Output of a DFT surrogate for known or invented materials (not calculations):

With ML-r2SCAN, we obtain for a (1 3 1)-oriented Mg3TiMn2In6 surface (No. 12) an OH adsorption energy (r2SCAN) of -1.47 eV.
Calculations on a (1 0 0)-oriented BiGaTe surface (No. 12) with an ML model of the study of adsorption in HSE06 (starting from r2SCAN+rVV10's structures) yield a HSE06 adsorption energy of Cl of 0.15 eV.
Calculations on a (2-1-11)-oriented WAlSb surface (No. 153) with an ML model of the study of adsorption in HSE06 (starting from r2SCAN's structures) yield a HSE06 adsorption energy of CO of -2.24 eV.
Calculations on a (01-13)-oriented Hf4Cr7Cu surface (No. 164) with ML-RPBE yield an energy of hydrogen adsorption with the revised Perdew–Burke–Ernzerhof (RPBE) functional of -0.90 eV.
Calculations on a (0 0 1)-oriented FeGeAsS surface (No. 12) with ML-BEEF-vdW, on RPBE's structures yield a BEEF-vdW-computed energy of adsorption for CO of -0.16 eV.
Calculations on a (0 0 1)-oriented VCrGe2 surface (No. 99) with an ML model of the study of adsorption in HSE06 (starting from r2SCAN's structures) yield a HSE06 adsorption energy of O of 0.19 eV.
With ML-RPBE, we obtain for a (0 0 1)-oriented Zr2Ti2FeC4 surface (No. 12) an energy of oxygen adsorption with the revised Perdew–Burke–Ernzerhof (RPBE) functional of -1.68 eV.
Calculations on a (10-10)-oriented Fe2GaC surface (No. 194) with ML-RPBE yield an energy of sulfur adsorption with the revised Perdew–Burke–Ernzerhof (RPBE) functional of -1.14 eV.
With an ML model of the study of adsorption in HSE06 (starting from r2SCAN+rVV10's structures), we obtain for a (1 0 3)-oriented BeSi2B2 surface (No. 122) a HSE06 adsorption energy of CO of -1.35 eV.
Calculations on a (1 1 -1)-oriented Li12La3As7 surface (No. 1) with ML-RPBE yield an energy of sulfur adsorption with the revised Perdew–Burke–Ernzerhof (RPBE) functional of -1.27 eV.
Calculations on a (3 3 1)-oriented zirconium carbide surface (No. 225) with ML-RPBE yield an energy of oxygen adsorption with the revised Perdew–Burke–Ernzerhof (RPBE) functional of -1.08 eV.
Calculations on a (0 0 1)-oriented Ni3PbAs surface (No. 99) with ML-r2SCAN yield an OH adsorption energy (r2SCAN) of 0.35 eV.
Calculations on the (111) surface of Zr3Na (Pm-3n) with ML-RPBE yield an energy of nitrogen adsorption with the revised Perdew–Burke–Ernzerhof (RPBE) functional of -2.74 eV.
With an ML model of the study of adsorption in HSE06 (starting from r2SCAN+rVV10's structures), we obtain for the (111) surface of VIr7 (Fm-3m) a HSE06 adsorption energy of CO of -2.18 eV.
Calculations on the (001) surface of Ba2InZn (Cmcm) with ML-r2SCAN yield a DFT-r2SCAN adsorption energy of atomic hydrogen of -0.60 eV.
With ML-RPBE, we obtain for a (0001)-oriented WNi3 surface (No. 194) a ΔE_ads(CH3) at the RPBE level of 0.37 eV.
With an ML model of the study of adsorption in HSE06 (starting from r2SCAN's structures), we obtain for a (10-10)-oriented Zr5Pb3Te surface (No. 193) a HSE06 adsorption energy of H of -1.14 eV.
Calculations on a (0 1 0)-oriented Ru2B7 surface (No. 55) with an ML model of the study of adsorption in HSE06 (starting from r2SCAN's structures) yield a HSE06 adsorption energy of OH of -1.19 eV.
Calculations on a (1 1 6)-oriented V2Fe6Rh3O22 surface (No. 141) with an ML model of the study of adsorption in HSE06+D4 (starting from r2SCAN's structures) yield a hydrogen adsorption energy E_ads at the HSE06-D4 level of -2.27 eV.
Calculations on a (0 1 -1)-oriented Mo5ReAsTe7 surface (No. 2) with ML-RPBE yield an energy of hydrogen adsorption with the revised Perdew–Burke–Ernzerhof (RPBE) functional of 0.06 eV.
Calculations on the (100) surface of Zr3NbFe10CoRu (Im-3) with ML-RPBE yield an energy of hydrogen adsorption with the revised Perdew–Burke–Ernzerhof (RPBE) functional of -0.71 eV.
With ML-BEEF-vdW, on RPBE's structures, we obtain for the (0001) surface of Nb2MoTe4 (P-3) a H adsorption energy (BEEF-vdW) of -0.14 eV.
Calculations on a (1 1 0)-oriented NbNi2 surface (No. 71) with ML-RPBE yield an energy of hydrogen adsorption with the revised Perdew–Burke–Ernzerhof (RPBE) functional of -0.59 eV.
Calculations on a (11-20)-oriented Al21CoMoIr7 surface (No. 161) with ML-RPBE yield an energy of sulfur adsorption with the revised Perdew–Burke–Ernzerhof (RPBE) functional of -1.78 eV.